Values estimated by a neural network for possibly hypothetical materials.

ML-r2SCAN meta-GGA gives amorphous In46Si25Hf23Sr6 oxide (remark: a learned potential made the glass) a DC dielectric constant of 13.0.
ML-r2SCAN and HSE06 gives orthorhombic Ni₂V₂O₇ (space group Cmcm, No. 63) an εs of 8.9.